a-Al0.6Sr0.4O1.3 gate dielectric on ML MoTe2 / ML-r²SCAN with hybrid band edges (remark: a learned potential made the glass; this method failed a lab check) / conduction band offset (CBO, Al0.6Sr0.4O1.3 minus MoTe2): 2.66 eV
orthorhombic LiC (011) covered by orthorhombic CaBr2 (010) / ML-r²SCAN+rVV10 (remark: this method failed a lab check) / ideal work of separation (W_sep): 0.27 J m⁻²
orthorhombic SrMgS2 (Pmc21), Yb dopant on a Sr site / ML-HSE06 (remark: further charges may be stable) / transition level ε(+/0) measured from the VBM: 1.22 eV
amorphous Nb0.66B0.3La0.04O2.16 / ML-r2SCAN (remark: a learned potential made the glass) / static dielectric constant: 16.8